Output of a DFT surrogate for known or invented materials:

With ML-RPBE, we obtain for the (001) surface of SrMoO4 (I41/a) an E_ads(N) from RPBE of 2.82 eV.
Calculations on Cu4Se (110) (#114) with ML-r2SCAN+rVV10 yield a workfunction of 4.65 eV.
With ML-hybrid DFT (HSE06), we obtain for SnTeMo2O10 (101) (#2) (from the bulk band edges) an ionisation energy of 8.52 eV.
Calculations on the R32 Ni3Se2(10-11)/Fm-3m KF(100) contact, fit 2 with ML-r2SCAN+rVV10 with HSE06 band edges (remark: this method failed a lab check) yield an electron injection barrier of 4.34 eV.
With an ML model of a dielectric-dependent hybrid + spin-orbit coupling, we obtain for the interface of β-AlxIn1−xGaO3 (x = 0.5) with β-InGaO3, pseudomorphic on β-Al1.25In0.25Ga0.5O3(010) (remark: this method failed a lab check) a CBO (β-InGaO3 relative to β-Al0.5In0.5GaO3) of -0.71 eV.
Calculations on the SrVO3/F-terminated diamond(110) metal-semiconductor junction with ML-DFT (r2SCAN) yield a γ_int of -4.67 J/m^2.
Calculations on Mn7IrO16 (#65) with ML-r2SCAN+U yield a plasma frequency of 1.02 eV.
Calculations on amorphous Si51Ta37Ti12 oxynitride with 12% N with ML-DFT (r2SCAN) (remark: a learned potential made the glass) yield an E_form of -2.68 eV per atom.
Calculations on LiPbGe (#187) with ML-DFT (r2SCAN) yield a shear modulus of 14.9 GPa.
With ML-r2SCAN+rVV10, we obtain for Nd2ScInO6 (#157) (remark: 4f levels left out) an estimated E_g of 3.83 eV.
Calculations on NiPt3Zn4 (P2/m) with ML-DFT (r2SCAN) yield an estimated E_g of 0.00 eV.
Calculations on BaPb2Si3O9 (#14) with ML-DFT (r2SCAN) yield a static dielectric constant ε_0 of 11.8.
Calculations on interstitial Si in Si3O4 (C222) with ML-hybrid DFT (HSE06) (remark: further charges may be stable) yield a (+1/0) level relative to the valence band maximum of 1.87 eV.
Calculations on BiAsSe2S (#14) with ML-hybrid DFT (HSE06) yield an estimated E_g of 1.31 eV.
With ML-r2SCAN+rVV10 with HSE06 band edges, we obtain for the Fm-3m NbN(100)/Fd-3m MgSc2S4(110) contact (remark: this method failed a lab check) an electron injection barrier of 0.25 eV.
Calculations on amorphous Al37Hf34Si29 oxide with ML-r2SCAN+rVV10 (remark: a learned potential made the glass) yield an E_form of -3.30 eV per atom.